A machine-learned model estimated all of the following values to approximate the stated functional; they are not calculations or measurements. Some random noise has been added.

ML-estimated HSE06 predicts the binding energy (positive if they attract) (between neutral defects) for a substitutional N dopant next to a Fe interstitial in α-germanium to be 2.8 eV.
ML-estimated HSE06 | the Si_O–Li_i pair in rutile TiO2 (P42/mnm) | pairing energy for neutral defects (energy released on pairing) | 0.2 eV
For the work of separation for an overlayer of Fe (110) on TiN (001) with 1.3e15 S atoms per square centimetre at the buried interface (remark: not checked against measurements), the ML-estimated r2SCAN value is 0.3 J/m².
For reference, the ML-estimated r2SCAN dopant segregation energy (positive if the dopant prefers the semiconductor interior to every interface site) for an extra Pt atom between lattice sites at an interface site in the WGe2/Si (110) stack (remark: an idealized interface) is -2.1 eV.
For the association energy (positive = bound) for neutral pair from neutral constituents of a Pt–Pt defect pair (Pt_i–Pt_i) in diamond-cubic Ge (Fd-3m), ML-estimated HSE06 yields about 1.3 eV.
